hexagonal Pd6Ga2As (P-62m, no. 189) was studied in ML-r2SCAN, where its least unscreened plasma energy over polarisations equals 4.5 eV.
Within ML-r2SCAN, monoclinic ordered Ba0.5Sr0.5GeWO6 (C2/c, no. 15) is found to have a distance to the next conduction band of 0.0 eV.
tetragonal Bi2CdSe4 (I41/amd, no. 141) was studied in ML-r2SCAN+SOC, where its conduction spin splitting equals 0 meV.
Co3Pt4Sb (P4/mmm) was studied in ML-r2SCAN, where its mean interband ε2 from 800 to 2500 nm equals 41.